Surrogate-model predictions

Within ML-estimated r2SCAN+rVV10, P4/mmm PdHg(110) on P21/c MoO2(010) is found to have an ideal work of separation of 0.84 J/m2.
hexagonal Tc (0001)/hcp Er (10-10) was studied in ML-estimated r2SCAN+rVV10, where its ideal work of separation equals 3.71 J/m2.
Within ML-estimated r2SCAN+rVV10, bcc W (110)/orthorhombic PtSi (100) is found to have an ideal work of separation of 4.19 J/m2.
zinc-blende ZnTe (111)A/cubic SnTe (111) was studied in ML-estimated r2SCAN+rVV10, where its ideal work of separation equals 0.49 J/m2.
Within ML-estimated r2SCAN+rVV10, monoclinic MoO2 (010)/TiSi2 (001) (Fddd) is found to have an ideal work of separation of 2.31 J/m2.
P6422 TaSi2(10-11) on P63/mmc NiSb(0001) was studied in ML-estimated r2SCAN+rVV10, where its ideal work of separation equals 3.5 J/m2.
Within ML-estimated r2SCAN+rVV10, tetragonal InBi (001)/tetragonal TaTe4 (100) is found to have an ideal work of separation of 0.39 J/m2.
ε-GaSe (0001)/rhombohedral Y6WO12 (10-11) was studied in ML-estimated r2SCAN+rVV10, where its ideal work of separation equals 0.33 J/m2.
cubic Co2MnSi (110)/β-ZrMo2O8 (001) was studied in ML-estimated r2SCAN+rVV10 (remark: this method failed a lab check: work of separation), where its ideal work of separation equals 1.25 J/m2.
Within ML-estimated r2SCAN+rVV10, cubic LaCd (111)/L12 ThRh3 (111) is found to have an ideal work of separation of 3.26 J/m2.
cubic Ir (100)/cubic ZrC (100) was studied in ML-estimated r2SCAN+rVV10, where its ideal work of separation equals 3.85 J/m2.
Heusler Co2MnGe (111)/tetragonal SrMoO4 (101) was studied in ML-estimated r2SCAN+rVV10 (remark: this method failed a lab check: work of separation), where its ideal work of separation equals 0.94 J/m2.
P4/mmm CuAu(001) on I4/mmm MoSi2(101) was studied in ML-estimated r2SCAN+rVV10, where its ideal work of separation equals 3.61 J/m2.
tetragonal Ni3P (110)/hexagonal Na3P (0001) was studied in ML-estimated r2SCAN+rVV10 (remark: this method failed a lab check: work of separation), where its ideal work of separation equals 0.99 J/m2.
Within ML-estimated r2SCAN+rVV10, fcc Pt (100)/tetragonal ZnCN2 (100) (remark: this method failed a lab check: work of separation) is found to have an ideal work of separation of 0.91 J/m2.
Within ML-estimated r2SCAN+rVV10, A15 Nb3Au (100)/tetragonal Ba2OTe (001) (remark: this method failed a lab check: work of separation) is found to have an ideal work of separation of 1.36 J/m2.